Properties predicted by machine learning for possibly hypothetical materials:

| Crystal | Symmetry | Theory | Result |
|---|---|---|---|
| BaCu2F6 | Pnnm | ML-r2SCAN and HSE06 | ion-clamped dielectric constant 2.34 |
| V2CdO6 | Cmce | ML-HSE06 | ion-clamped dielectric constant 3.80 |
| Al2ZnS4 | Pm | ML-HSE06 | ion-clamped dielectric constant 4.76 |
| Ga3AsSe3 | Cm | ML-r2SCAN and r2SCAN+rVV10 | ion-clamped dielectric constant 8.0 |
| CoCdF6 | P-1 | ML-r2SCAN+U and HSE06 | ion-clamped dielectric constant 2.90 |
| Ir2RuTi2Si2 | I-42d | ML-r2SCAN | ion-clamped dielectric constant 24.5 |
| WO8I2 | P3m1 | ML-HSE06 | ion-clamped dielectric constant 4.25 |
| Sc2MgSiN4 | I-42m | ML-r2SCAN | r2SCAN electronic dielectric constant 5.45 |
| Ca2LaSbO6 | P21/c | ML-r2SCAN | ion-clamped dielectric constant 3.82 |
| LaLiOTe | P2_1 | ML-HSE06 | ion-clamped dielectric constant 5.44 |
| Be2HfO4 | C2/m | ML-HSE06 | ion-clamped dielectric constant 3.37 |
| Ga2WN4 | R-3 | ML-HSE06, on the structure from r2SCAN | electronic contribution to the relative permittivity at the HSE06 level 5.33 |